Machine-learning estimates, not calculations

Q: What does estimated HSE06 give for Cl on O's site next to Ga on Y's site in cubic Y2O3?
A: The binding energy (positive if they attract) (Cl_O(+2) + Ga_Y(+2) → Cl_O–Ga_Y(+4)) is 0.89 eV.

Q: What does ML-estimated HSE06 give for one Mg atom in place of a host Si atom and C at a site normally held by Si on neighbouring sites in β-Si3N4?
A: The equilibrium binding energy at the valence band's top is 1.54 eV.

Q: What does ML-predicted r2SCAN give for interstitially diffusing Te [+1] in SnO (P4/nmm) (tetragonal)?
A: The long-range migration barrier is 0.58 eV.

Q: What does surrogate r2SCAN give for Cd hopping via vacancies in GeO2 (P42/mnm) (rutile, on Ge's site, paired with a vacancy of Ge, charge -6)?
A: The migration barrier is 2.41 eV.

Q: What does surrogate HSE06 give for substitutional Cu on the Mo site next to Lu substituting for Mo in molybdenite (MoS2) (P63/mmc) (remark: shallow levels aren't counted)?
A: The E(0/-1) − E_VBM is 0.13 eV.

Task: estimate the ML-estimated HSE06 result for a nearest-neighbor pair of an O vacancy and W at a La site in hexagonal La2O3 (P-3m1) (remark: shallow levels aren't counted).
Answer: ε(-4/-5) above the valence band maximum 5.29 eV

Task: estimate the surrogate r2SCAN result for Ar interstitial, q = 0 in HfSiO4 (zircon-type).
Answer: diffusion barrier 0.17 eV

Task: estimate the ML-estimated HSE06 result for one O atom in an interstitial position adjacent to a single Y atom replacing Hf in monoclinic HfO2 (remark: shallow levels aren't counted).
Answer: -1/-3 thermodynamic level below the CBM 3 eV

Task: estimate the ML-estimated r2SCAN result for Ge migration by the interstitial mechanism in WS2 (P63/mmc) (bulk 2H, charge -2).
Answer: hopping barrier for long-range diffusion 1.2 eV

Task: estimate the surrogate HSE06 result for the nearest-neighbour pair of La substituting for Ga and N at an interstitial site in wurtzite GaN (remark: shallow levels aren't counted).
Answer: transition level above valence band (+3/+2) 0.39 eV

Q: What does estimated HSE06 give for the Cl interstitial in the first coordination shell of the Br-on-O substitution in cubic Sc2O3 (remark: shallow levels aren't counted)?
A: The +1/0 level relative to the VBM is 3.51 eV.

Q: What does ML-estimated HSE06 give for fluorine at an oxygen site paired with a sodium interstitial in low quartz (SiO2)?
A: The association energy for F_O(+1) + Na_i(+1) → F_O–Na_i(+2) is -1.07 eV.

Task: estimate the estimated HSE06 result for Cd_i in the +2 charge state in Y3Al5O12 (garnet).
Answer: activation energy for migration 0.72 eV

Q: What does ML-r2SCAN give for the Te_Au–V_Au complex in Au (fcc)?
A: The migration barrier is 0.68 eV.

Q: What does ML-predicted HSE06 give for the nearest-neighbour configuration of interstitial F and Zr at a site normally held by Ti in anatase TiO2 (I41/amd) (remark: shallow levels aren't counted)?
A: The thermodynamic charge transition level (0/-1) from the valence band is 1.1 eV.

Task: estimate the ML-predicted HSE06 result for the Ba_Zr-Mg_Zr pair in monoclinic ZrO2 (P21/c).
Answer: binding energy of the 0 complex 1.62 eV

Q: What does ML-HSE06 give for C on In's site next to Ge on In's site in bixbyite In2O3?
A: The energy gain upon C_In(+1) + Ge_In(+1) + e⁻ → C_In–Ge_In(+1) is 0.37 eV.

Q: What does estimated HSE06 give for the Be_Ga-O_i complex in monoclinic Ga2O3?
A: The binding energy (positive if they attract) (Fermi level at mid-gap) is 0.69 eV.

Task: estimate the ML-predicted HSE06 result for a Li interstitial beside C in place of one N atom in sinoite (Si2N2O) (remark: shallow levels aren't counted).
Answer: charge transition level (+1/0) below the conduction band minimum 5.18 eV

Q: What does ML-HSE06 give for the B_Al-C_i complex in corundum (Al2O3) (remark: shallow levels aren't counted)?
A: The transition level for -3/-4 relative to the VBM is 7.69 eV.

Q: What does ML-HSE06 give for N on O's site next to S on O's site in rutile SnO2 (remark: shallow levels aren't counted)?
A: The 0/-1 ionization level above the VBM is 2.49 eV.

Task: estimate the ML-estimated HSE06 result for the nearest-neighbour pair of one Cr atom in an interstitial position and In substituting for Al in 2H-AlN.
Answer: energy released by the reaction In_Al(0) + Cr_i(+2) → In_Al–Cr_i(+2) 0.07 eV

Q: What does ML-estimated HSE06 give for the nearest-neighbour configuration of F substituting for O and one Na atom in an interstitial position in rhombohedral LaAlO3?
A: The binding energy (positive if they attract) (F_O(+1) + Na_i(+1) + 2 e⁻ → F_O–Na_i(0)) is -0.04 eV.

Task: estimate the ML-predicted HSE06 result for a single I atom replacing O adjacent to Li on the Hf sublattice in HfZrO4 (Pc) (an ordered alloy) (remark: shallow levels aren't counted).
Answer: transition level below conduction band (-2/-3) 0.04 eV